Estimates, from a fitted model

Columns: ML-estimated static dielectric constant; ML-estimated bulk modulus K [GPa]
CuSb2N4 = 14.6, 51
Sr2GdPO6 = 15.6, 125
Ca6H14P4O23 = 7.7, 57
Rb3Ir2O6 = 11.7, 85
LiSc2(OH)6Cl = 7.7, 42.8
CaPdO3 = 14.6, 157
NaPrPdO3 = 13.4, 98
NaFeSe2 = 12.6, 26.7
LuFe2Se4 = 17.1, 46.1
Ca6Dy3Si2P3O14 = 13.3, 102
Ba4YEr3O10 = 19.8, 103
Ca2TiO4 = 39.6, 139
CaMg(GeO3)2 = 8.8, 107
barium aluminum tantalate = 19.4, 171
Ba2GdAl3O8 = 12.2, 97
Ca2DyNb0.5Ta0.5Ce0.018O6.04 = 26.7, 145